Estimates for ideal, clean interfaces

{"formula": "P4/mmm MnGa(001) on Fm-3m Au(100)", "xc": "surrogate r²SCAN+rVV10", "W_sep [J/m²]": 3.58}